# Predictions of a model fitted to DFT

We ran ML-r2SCAN+rVV10 on amorphous 61.4Al2O3-14B2O3-24.6GeO2 (mol%) (remark: a learned potential made the glass) and found that its mean coordination of the cations is 4.42. When Ba2GeMnO6 (P-1, No. 2) is calculated with ML-r2SCAN+U, the log moment slope with log volume is 0.49. When Ga2IrPt9 (P4/mmm, No. 123) is calculated with ML-DFT (r2SCAN), the lowest plasma frequency is 2.88 eV. We ran ML-r2SCAN+rVV10 on Cs2K4PaSiSe7 (R32) and found that its vibrational free energy (298 K) is -55 meV/atom.